compound	space group	system	functional	work function Φ [eV]
Na-Hg compound Na$_{8}$Hg	I4/mmm, No. 139	(001) facet	ML-r2SCAN+rVV10	2.69